Machine-learning estimates, not calculations

Sr occupying one In site with substitutional Ba on the Ga site as its nearest neighbour in InGaZnO4 (space group P2/m) (an ordered alloy) was studied in ML-predicted HSE06 (remark: shallow levels aren't counted), where its ε(0/-1) referenced to the valence band edge equals 1.17 eV.